# ML estimates for known or invented materials (not calculations)

formula	space group	system	theory	remark	ΔH_f of the defect at E_F = E_VBM + E_g/2 in its most favorable growth limit [eV]
PtZnIn2GeSi2BN8	P2	Ce on In's site	an ML model of the study of a defect (r2SCAN, against HSE06's band edges)	further charges may be stable	1.27